Surrogate-model predictions

* Fm-3m Au(111) on Pbcn Rh2O3(001): ML-predicted r2SCAN+rVV10 (remark: this method failed a lab check: work of separation) work of separation W$_{sep}$ 1.76 J m-2
* Sr$_{3}$Sn$_{2}$O$_{7}$(100)/BeTe(110): ML-predicted r2SCAN+rVV10 work of separation W$_{sep}$ 0.71 J m-2
* FeNi$_{3}$(110)/Cr$_{3}$Si(110): ML-predicted r2SCAN+rVV10 work of separation W$_{sep}$ 6.11 J m-2
* Ge$_{3}$N$_{4}$(10$\bar{1}$0)/CuInSe$_{2}$(110): ML-predicted r2SCAN+rVV10 work of separation W$_{sep}$ 1.52 J m-2
* ScPd$_{3}$(100)/CuCl(110): ML-predicted r2SCAN+rVV10 (remark: this method failed a lab check: work of separation) work of separation W$_{sep}$ 1.75 J m-2
* Sb(0001) deposited on orthorhombic perovskite-type LaInO$_{3}$(100): ML-predicted r2SCAN+rVV10 (remark: this method failed a lab check: a work of adhesion's change between two substrates) work of separation W$_{sep}$ 0.53 J m-2
* Si(100)/ThO$_{2}$(110): ML-predicted r2SCAN+rVV10 work of separation W$_{sep}$ 1.38 J m-2
* SiC(110) [F$\bar{4}$3m]/As$_{2}$Se$_{3}$(010): ML-predicted r2SCAN+rVV10 work of separation W$_{sep}$ 1.37 J m-2
* SrPd$_{5}$(10$\bar{1}$0)/RuS$_{2}$(100): ML-predicted r2SCAN+rVV10 (remark: this method failed a lab check: work of separation) work of separation W$_{sep}$ 2.03 J m-2
* IrSi(010)/Ru$_{2}$Si(001): ML-predicted r2SCAN+rVV10 work of separation W$_{sep}$ 3.8 J m-2
* Ni(110)/CuInSe$_{2}$(110): ML-predicted r2SCAN+rVV10 (remark: this method failed a lab check: work of separation) work of separation W$_{sep}$ 2.25 J m-2
* Co$_{2}$Si(001)/Pt(100): ML-predicted r2SCAN+rVV10 work of separation W$_{sep}$ 4.56 J m-2